Within ML-DFT-r2SCAN, CaZrZn$_4$SiGePt$_8$ [Amm2, no. 38] is found to have a Debye temperature of 270 K.